# Neural-network predictions for possibly hypothetical materials (not calculations)

| formula | symmetry | system | functional | remark | result |
|---|---|---|---|---|---|
| Pb(001) on La2O3(0001) (A-type sesquioxide structure) | - | - | ML-r2SCAN+rVV10 with HSE06 band edges | - | φBn 2.27 eV |
| a-HfO2 covered by Nb3Sb | - | - | ML-r2SCAN | a learned potential made the glass; this method failed a lab check | eWF 3.93 eV |
| HgCaTe2 | Cm | point defect v_Ca, in the growth that favours it most | ML-r2SCAN+rVV10 with HSE06 band edges | further charges may be stable | midgap formation energy 0.94 eV |
| amorphous Al52P48 oxide | - | - | ML-r2SCAN with HSE06's shift | a learned potential made the glass; this method failed a lab check | estimated Tauc gap 7.02 eV |
| hexagonal PbI2(0001) [4H polytype]/HfO2(011) [Pbca] heterojunction | - | - | ML-r2SCAN+rVV10 with HSE06 band edges | - | valence band offset of PbI2 with respect to HfO2 0.62 eV |
| CrMoIr3Br10Cl | I41/amd | - | ML-r2SCAN+U+rVV10 | - | electron effective mass 4.1 m_0 |
| hexagonal Nb2AlC(0001)/rhombohedral Ni3Se2(10-11) | - | - | ML-r2SCAN+rVV10 | this method failed a lab check | work of separation (WoS) 3.32 J/m² |
| Nb9AsO25 (100) | I-4 | from the bulk band edges | ML-r2SCAN | - | ionization potential 7.57 eV |
| GaAs0.4375P0.4375Sb0.125/Al0.875Ga0.125As0.75P0.25 heterostructure, strained to GaAs (001) | - | - | ML-HSE06+SOC | this method failed a lab check | valence band offset of GaAs0.4375P0.4375Sb0.125 with respect to Al0.875Ga0.125As0.75P0.25 0.61 eV |
| SmSc3S6 | P21/m | - | ML-r2SCAN | - | ε(0) 19.0 |
| BaZrO3/PbHfxTi1−xO3 (x = 0.25) heterostructure, strained to Ba0.5Pb0.5SnO3 (001) | - | - | an ML model of a dielectric-dependent hybrid+SOC | this method failed a lab check | valence band offset of BaZrO3 with respect to PbHf0.25Ti0.75O3 -1.20 eV |
| amorphous As33Sb19Se44Si4 | - | - | ML-r2SCAN+rVV10 | a learned potential made the glass | material density 4.75 g/cm3 |
| LaSi on top of α-Ga2O3(0001) | - | - | ML-r2SCAN with HSE06 band edges | this method failed a lab check | φBn -0.01 eV |
| Mn2Co4Ga | R-3m | - | ML-r2SCAN | - | estimated band gap 0.00 eV |
| Sr2Pd3PIn4 | Imm2 | - | ML-r2SCAN | - | modulus of elasticity in shear 20.6 GPa |
| crystalline Lu on amorphous HfO2 | - | - | ML-r2SCAN | a learned potential made the glass | unrelaxed W_sep 4.74 J/m² |
| Hf11Mn8Zn2Ga4Cu8 | I4/mmm | - | ML-r2SCAN | - | estimated band gap 0.00 eV |
| LaAuCSe | P4/nmm | - | ML-r2SCAN | without LO-TO splitting | highest optical phonon frequency at Γ 925 cm⁻¹ |
| KMnGaSnCl6 | P-1 | - | ML-HSE06 | - | estimated band gap 3.79 eV |
| HfTi5NbAl10Si2Ru4 | Pmmm | - | ML-r2SCAN | - | E_form -0.63 eV per atom |
| Ga48HfGe11O96 | C2/m | - | ML-r2SCAN | - | E_form -2.04 eV per atom |
| KLaSe2 | R-3m | - | ML-r2SCAN and r2SCAN+rVV10 | - | ε(0) 11.6 |
| Na6MgBe3Te5Se4 | R3m | - | ML-HSE06 | - | estimated band gap 1.02 eV |
| Pt2SnO6 | C2/m | point defect N_O, in the growth that favours it most | ML-r2SCAN+rVV10 with HSE06 band edges | further charges may be stable | midgap formation energy 3.49 eV |